Approximate values: calculated results with some random noise added.

Question: For Mg on C's site next to Mg on C's site in C (Fd-3m), what is the binding energy (positive if they attract) (between neutral defects) in approximate DFT-HSE06? Answer: 1.8 eV.
For the H_i-B_C associate in C (Fd-3m, No. 227), the binding energy (positive if they attract) (between neutral defects) at the approximate DFT-HSE06 level of theory is about 3.9 eV.
For the binding energy (positive if they attract) (between neutral defects) for the Zn_Ga-C_N associate in alpha-GaN, the approximate DFT-HSE06 value is 0.7 eV.
Applied to the Mg_Hf-C_O associate in o-HfO2 (Pca21, No. 29) (remark: the host may rearrange around Mg_Hf(0)), approximate DFT-HSE06 gives the binding energy (positive if they attract) (between neutral defects) as 5.4 eV.
For the binding energy (positive if they attract) (between neutral defects) of the Ti_Mo-O_S associate in 2H-MoS2, approximate DFT-HSE06 yields about -0.1 eV.
The approximate DFT-HSE06 prediction for the binding energy (positive if they attract) (between neutral defects) of the Sb_Si-Ga_Si associate in c-Si is about 2.32 eV.
